Within ML-r2SCAN and r2SCAN+rVV10, BiScSe3 (Ama2) is found to have a reflectance below the gap of 0.268.
Within ML-r2SCAN+U and HSE06, CoGeMo<sub>2</sub>O<sub>8</sub> (P-1, No. 2) is found to have a reflectance below the gap of 0.173.
Hf2ZrSnO8 (P1) was studied in ML-HSE06, where its reflectance below the gap equals 0.120.
Ca<sub>3</sub>Ta<sub>2</sub>Mn<sub>13</sub>O<sub>21</sub> (P-6m2, No. 187) was studied in ML-HSE06, where its reflectance below the gap equals 0.119.
Within ML-HSE06, CoSi<sub>4</sub>TeMo<sub>4</sub>O<sub>18</sub> (C2, No. 5) is found to have a reflectance below the gap of 0.124.
Within ML-HSE06, PbHfO4 (I41md) is found to have a reflectance below the gap of 0.137.
Within ML-PBEsol+U, Y<sub>2</sub>Mg<sub>2</sub>V<sub>3</sub>MoO<sub>14</sub> (P-1, No. 2) is found to have a reflectance below the gap of 0.147.
AlHfMo<sub>3</sub>O<sub>8</sub> (P6<sub>3</sub>mc, No. 186) was studied in ML-HSE06, where its reflectance below the gap equals 0.149.
K2NaAlP2 (C2/m) was studied in ML-HSE06, where its reflectance below the gap equals 0.149.
Within ML-HSE06, CsLaS<sub>2</sub> (R-3m, No. 166) is found to have a reflectance below the gap of 0.123.
Within ML-r2SCAN, La<sub>3</sub>YSc<sub>2</sub>Fe<sub>2</sub>O<sub>12</sub> (P1, No. 1) is found to have a reflectance below the gap of 0.152.
Within ML-r2SCAN+U, Cs3VMo2(SO4)6 (P-3) is found to have a reflectance below the gap of 0.0607.
W<sub>2</sub>GeSe<sub>2</sub>S<sub>4</sub> (P3m1, No. 156) was studied in ML-HSE06, where its reflectance below the gap equals 0.269.
LaAlTiO<sub>5</sub> (C2/c, No. 15) was studied in ML-r2SCAN, where its reflectance below the gap equals 0.130.
La3Sc5O12 (P21) was studied in ML-r2SCAN, where its reflectance below the gap equals 0.125.
Within ML-HSE06, Ba(BF<sub>4</sub>)(AsF<sub>6</sub>) (P-62m, No. 189) is found to have a reflectance below the gap of 0.0256.
potassium calcium niobate (P2<sub>1</sub>/m, No. 11) was studied in ML-r2SCAN, where its reflectance below the gap equals 0.116.
Ag<sub>2</sub>CdSnSeS<sub>3</sub> (Cm, No. 8) was studied in ML-r2SCAN, where its reflectance below the gap equals 0.212.
Within ML-HSE06, Cd2V2O7 (P-1) is found to have a reflectance below the gap of 0.117.
Within ML-PBEsol+U, BaFe<sub>2</sub>O<sub>6</sub> (P-31m, No. 162) is found to have a reflectance below the gap of 0.246.
Within ML-r2SCAN, Zn<sub>2</sub>Ge<sub>2</sub>As<sub>3</sub>P (C2, No. 5) is found to have a reflectance below the gap of 0.312.
Within ML-r2SCAN+U and HSE06, RbEuF<sub>3</sub> (C2/m, No. 12) is found to have a reflectance below the gap of 0.0413.
LiErS<sub>2</sub> (R-3m, No. 166) was studied in ML-HSE06, where its reflectance below the gap equals 0.150.
Li<sub>9</sub>UCu<sub>3</sub>MoO<sub>12</sub> (P-1, No. 2) was studied in ML-r2SCAN and HSE06, where its reflectance below the gap equals 0.114.
Within ML-r2SCAN, MgZn2CrP4 (Pmn21) is found to have a reflectance below the gap of 0.308.
Within ML-HSE06, HfNiMoO<sub>6</sub> (P4<sub>2</sub>nm, No. 102) is found to have a reflectance below the gap of 0.163.
Within ML-r2SCAN and HSE06, Zn<sub>16</sub>Ti<sub>7</sub>SiO<sub>32</sub> (C2/m, No. 12) is found to have a reflectance below the gap of 0.120.
Ge3Bi10Pd2S25 (Pbca) was studied in ML-r2SCAN and r2SCAN+rVV10, where its reflectance below the gap equals 0.279.
KSn<sub>2</sub>P<sub>3</sub>S<sub>12</sub> (P2/m, No. 10) was studied in ML-HSE06, where its reflectance below the gap equals 0.135.
Sc3Ti2Sb3O12 (P-42m) was studied in ML-r2SCAN+U and HSE06, where its reflectance below the gap equals 0.154.
Rb2AcNb2O7Cl (P4/mmm) was studied in ML-HSE06, where its reflectance below the gap equals 0.093.
TiMnNi2C4O12 (Cmcm) was studied in ML-HSE06, where its reflectance below the gap equals 0.089.